Learned estimates of DFT results for possibly hypothetical materials (not first-principles results):

cubic GaAs (110)/trigonal HfSe2 (0001) by ML-r2SCAN+rVV10 with HSE06 band edges -> ΔE_v (GaAs relative to HfSe2) 0.57 eV
hexagonal CuAlO2 (10-10)/pyrochlore La2Zr2O7 (110) by ML-r2SCAN+rVV10 with HSE06 band edges -> ΔE_v (CuAlO2 relative to La2Zr2O7) 1.53 eV